Compound & Symmetry & Method & 13 component of the elastic stiffness tensor in Voigt notation [GPa] \\
\hline
trigonal Al₂Au₂PrZn & #164 & ML-r2SCAN & 69 \\
LaCaPt$_{2}$Si$_{2}$ & #164 & ML-r2SCAN & 61 \\